Rough figures, taken from calculations and perturbed at random.

As for a Σ13(134) GB in Mo containing an interstitial O impurity in cavity 3, the segregation energy per defect with approximate r²SCAN (Ansatz, relaxing) comes out at about -1.75 eV.
Q: What is the approximate LDA (VASP, on a learned potential's structure) segregation energy per defect for a Σ5(210) CSL boundary in Rh decorated with O at interstice no. 1? A: about -1.7 eV.
For a Σ5(310) CSL boundary in Mo decorated with C at interstice no. 1, the approximate r²SCAN (VASP, on a learned potential's structure, cutoff ev: 450, mesh ang: 32, semicore: True) segregation energy per defect is about -2.3 eV.
Modelling the O-doped Cu Σ27(115) grain boundary (interstitial site 1) with approximate r²SCAN (Ansatz, on a learned potential's structure, mesh ang: 32), one finds that the segregation energy per defect is -0.89 eV.
In this work, the segregation energy per defect for the Ru (20-23) grain boundary with C at interstitial site 1 at the approximate r²SCAN (Ansatz, relaxing) level is -1.2 eV.
Density functional theory with approximate r²SCAN (VASP, on a learned potential's structure, cutoff ev: 450, mesh ang: 32) puts the segregation energy per defect for a Σ27(115) CSL boundary in copper with S substituted for the loosely packed Cu atom at about -0.44 eV.
If approximate r2SCAN is used for Cu Σ27(115) with S_i at GB site 1 (3× cell), the resulting segregation energy per defect is about -0.5 eV.
Note on the Ru (10-11) GB with V_Ru (loose site) + V_Ru (tight site): segregation energy per defect with approximate r2SCAN is about -2.93 eV.
Here the segregation energy per defect for a (10-12) grain boundary in Ru with its tight atom taken out, in a 3-fold cell is given by approximate r²SCAN (Ansatz, relaxing) as -1.49 eV.
The approximate r²SCAN (Ansatz, on a learned potential's structure, coarse mesh) result for the segregation energy per defect of a Σ5(310) CSL boundary in Mo decorated with C at interstice no. 1 is about -2.44 eV.
For reference, the approximate r2SCAN segregation energy per defect for a Σ3(111) grain boundary in Ir with Si for its roomy atom, in a 3-fold cell is -0.45 eV.
Q: What is the approximate r2SCAN segregation energy per defect for the O-decorated Σ19(331) Cu grain boundary (boundary model 2, interstitial site 1)? A: -0.63 eV.
The segregation energy per defect that approximate HSE06 (Ansatz, on a learned potential's structure, mesh ang: 24) assigns to the Rh Σ11(113) grain boundary with B substituted at the tight site is -0.22 eV.
Within approximate r²SCAN (VASP, cutoff ev: 450, mesh ang: 32), the segregation energy per defect for a Σ11(113) GB in Co with interstitial O at site 1 comes to about -0.37 eV.
Going by approximate r2SCAN, the segregation energy per defect for a (11-24) ruthenium grain boundary (form 2) containing an interstitial sulfur impurity at position 2 should be about -2.2 eV.
